Values estimated by a neural network (not simulated directly).

[ML-r2SCAN] orthorhombic Al6MoPt (space group Pnma, No. 62): E_coh = 4.50 eV atom⁻¹
[ML-r2SCAN] cubic In7SnO12 (space group Pa-3, No. 205): E_coh = 4.47 eV atom⁻¹
[ML-r2SCAN] monoclinic Y3Ir7Ga4 (space group C2/m, No. 12): E_coh = 6.03 eV atom⁻¹
[ML-r2SCAN] Mg6Ge2Si (space group Immm): E_coh = 2.81 eV atom⁻¹
[ML-r2SCAN] hexagonal Zr3Ti3Cu3Si2Ge3 (space group P-62m, No. 189): E_coh = 5.24 eV atom⁻¹
[ML-r2SCAN] trigonal Ta4Ti4V6Au3Se (space group P-3m1, No. 164): E_coh = 5.44 eV atom⁻¹
[ML-r2SCAN] WIrZn (space group P4/nmm): E_coh = 5.71 eV atom⁻¹
[ML-r2SCAN] ScPdTe (space group F-43m): E_coh = 4.46 eV atom⁻¹